# Values estimated by a neural network for materials that may not exist (not first-principles results)

We ran ML-r2SCAN+rVV10 on Pm-3m AuZn(110) on Pm-3m Sr3BiN(110) (remark: this method failed a lab check) and found that its work of separation is 1.17 J m-2.

When the YGe(001)/Bi2O2Se(101) interface is calculated with ML-r2SCAN+rVV10 (remark: this method failed a lab check), the work of separation is 1.39 J m-2.

We ran ML-r2SCAN+rVV10 on the NaMgF3(010)/ZnGa2Te4(100) interface (remark: this method failed a lab check) and found that its work of separation is 0.20 J m-2.

When the cubic ZrO2(110)/CsN3(100) interface is calculated with ML-r2SCAN+rVV10 (remark: this method failed a lab check), the work of separation is 0.80 J m-2.

When the KH(100)/Ar(111) interface is calculated with ML-r2SCAN+rVV10 (remark: this method failed a lab check), the work of separation is 0.12 J m-2.

When the HoRh(110)/NdGa2(10-11) interface, coincidence cell 3 is calculated with ML-r2SCAN+rVV10 (remark: this method failed a lab check), the work of separation is 2.42 J m-2.

When the CaO(100)/hexagonal Co(10-10) interface is calculated with ML-r2SCAN+rVV10 (remark: this method failed a lab check), the work of separation is 1.29 J m-2.

We ran ML-r2SCAN+rVV10 on I4/mcm Cr5B3(112) on Pnnm InS(101) (remark: this method failed a lab check) and found that its work of separation is 3.08 J m-2.

When the AlInAs2(100) [zincblende (110)]/Ba2ZnO3(010) interface, coincidence cell 2 is calculated with ML-r2SCAN+rVV10 (remark: this method failed a lab check), the work of separation is 0.49 J m-2.

We ran ML-r2SCAN+rVV10 on Fd-3m ZrMo2(100) on R3m Sb2TeSe2(0001) (remark: this method failed a lab check) and found that its work of separation is 2.90 J m-2.

We ran ML-r2SCAN+rVV10 on the hexagonal C(0001)/Si2N2O(110) interface (remark: this method failed a lab check) and found that its work of separation is 0.30 J m-2.

We ran ML-r2SCAN+rVV10 on I4/mmm VNi3(112) on F-43m InP(110) (remark: this method failed a lab check) and found that its work of separation is 2.60 J m-2.